Estimates for ideal, clean interfaces

{"formula": "film of orthorhombic FeAl3Si2(001) on L12 NbRh3(100)", "xc": "ML-estimated r²SCAN+rVV10", "work of separation [J/m²]": 5.21}
{"formula": "film of fcc Pd(111) on hexagonal Nb2GaC(0001)", "xc": "ML-estimated r²SCAN+rVV10", "work of separation [J/m²]": 5.45}
{"formula": "film of cubic Ir(100) on hexagonal NbN(10-12)", "xc": "ML-estimated r²SCAN+rVV10", "work of separation [J/m²]": 5.59}
{"formula": "Fm-3m AcH2(111) on Fm-3m PbSe(100)", "xc": "ML-estimated r²SCAN+rVV10", "remark": "this method failed a lab check: work of separation", "work of separation [J/m²]": 1.15}